# Neural-network predictions for known or invented materials

With ML-r²SCAN on a learned potential's paths, we obtain for O vacancy (V(O)) diffusion in ordered Mg₀.₂₅Zn₀.₇₅O (space group P-43m, cubic) (ion charge: -2, path: the easiest) a barrier height for migration of 1.5 eV.

Calculations on Mg1 N2 Sr2 (space group I4/m, tetragonal) with ML-r²SCAN+rVV10 yield a formation energy from the elements of -0.8 eV per atom.